Machine-learning estimates, not calculations

estimated r²SCAN+rVV10 predicts that VH$_2$ (110) on CeO$_2$ (111) (remark: this method failed a lab check: work of separation) has an interfacial work of separation of 1.96 J/m².

estimated r²SCAN+rVV10 predicts that β-W (111) on GdVO$_4$ (100) (remark: this method failed a lab check: work of separation) has an interfacial work of separation of 2.3 J/m².

estimated r²SCAN+rVV10 predicts that P-3m1 CaCd2As2(0001) on I-42m Cu2WS4(001) has an interfacial work of separation of 0.39 J/m².

estimated r²SCAN+rVV10 gives the Rh (001)/TiSi (001) interface (remark: this method has passed no lab check, and failed one on pairs that react) an interfacial work of separation of 4.81 J/m².